In place of calculations or measurements, all entries below give a machine-learned model's estimate of what the named method would yield. Some random noise has been added.

The ML-predicted r2SCAN prediction for the film-substrate work of separation (including relaxation, with the impurity remaining on the surface where it is more stable) of Ga(010) in contact with wurtzite-type BeO(11-20) across an interface containing N at a dose of 2.0e14 cm^-2 (remark: not checked against measurements) is about 0.2 J/m².
The ML-predicted HSE06 result for the defect-defect binding energy of a pair of adjacent defects in WSe2 (P63/mmc) comprising the Se vacancy and the Li_W substitutional defect (remark: all defects neutral) is about 1.0 eV.
Turning to Si (Fd-3m) containing the F_i defect attached to a single B3V defect (remark: all defects neutral), the ML-predicted HSE06 stepwise interstitial binding energy amounts to 3.6 eV.
ML-predicted r2SCAN+rVV10 | Hf(0001) in contact with Pd2Si(11-21) (Fe2P structure) across an interface containing 8.5e14 O atoms per square centimetre (remark: this method has passed no lab check, and failed one on pairs that react) | relaxed adhesion energy (work per area to split the interface, minimized over which surface keeps the impurity) | 2.4 J/m2
Property: energy of segregation (dopant at the optimal interface site minus dopant in the semiconductor); system: Sn on the Si sublattice in the interfacial region of Nb/SiGe(110) (remark: an idealized interface); ML-predicted r2SCAN value: -0.27 eV.
With ML-predicted HSE06, the association energy (energy released on pairing, with all species neutral) for Pt occupying one Si site paired with C on a host lattice site at nearest-neighbour distance in Si (Fd-3m) is about 0.52 eV.
Note that the ML-predicted r2SCAN dopant segregation energy (positive if the dopant prefers the semiconductor interior to every interface site) for the Na/Ge(111) heterointerface hosting an extra Sc atom between lattice sites (remark: an idealized interface) is -0.94 eV.
For the nearest-neighbour configuration of an extra Cr atom between lattice sites and the Ru interstitial in Si (Fd-3m), the association energy (energy released on pairing, with all species neutral) expected from ML-predicted HSE06 is about 1.1 eV.
Modelling an interface between YSb and Ge(001) containing one O atom in an interstitial position (remark: an idealized interface) with ML-predicted r2SCAN, one finds that the interfacial segregation energy is -2.1 eV.
The relaxed separation energy per unit area obtained with ML-predicted r2SCAN+rVV10 for the interface between NiAl(110) and FeB-type TiB(101) containing 1.0e15 atoms/cm² of Cl (remark: this method has passed no lab check, and failed one on pairs that react) is about 0.6 J/m².
Our ML-predicted HSE06 estimate of the incremental interstitial binding energy for a complex of one vacancy and one N on adjoining lattice sites in silicon after capturing an interstitial Au atom (remark: all defects neutral) is about 4.79 eV.
